Task: estimate the ML-r2SCAN result for Pd8Ge2Bi (space group Imm2).
Answer: plasmonic quality −ε1/ε2 at 633 nm 0.3

Task: estimate the ML-HSE06 result for TaWO6 (space group Amm2).
Answer: density 6.8 g/cm³

Task: estimate the ML-r2SCAN result for ZnSbAsO6 (space group P-31c).
Answer: mean longitudinal polar phonon 62 meV

Task: estimate the ML-r2SCAN result for a neutral manganese vacancy in Zn2MnSe3 (space group Pnma) (manganese-rich environment).
Answer: change of net moment 4.1 μB

Q: What does ML-HSE06 give for NaRa2IO6 (space group Fm-3m)?
A: The reflectance below the gap is 0.08.

Task: estimate the ML-r2SCAN result for As3Ir5 (space group Cmmm).
Answer: elastic constant (C11) 354 GPa

Q: What does ML-r2SCAN+rVV10 give for a (010)-oriented surface of UCuRbS3 (space group Cmcm)?
A: The predicted gap at face is 0.3 eV.

Q: What does ML-r2SCAN+rVV10 shifted to the HSE06 gap give for CrCuPbS3 (space group Pnma)?
A: The birefringence at 589 nm is 0.4.